Machine-learning estimates, not calculations

An Ag atom occupying a Cd lattice site adjacent to a Na atom occupying a Cd lattice site in cadmium telluride was studied in surrogate HSE06 (remark: shallow levels aren't counted), where its (0/−) thermodynamic transition level above the valence band edge equals 0.09 eV.

Within ML-estimated HSE06, the F interstitial adjacent to the Li interstitial in monoclinic zirconia is found to have an E_bind (positive = bound) for neutral pair from neutral constituents of 4.41 eV.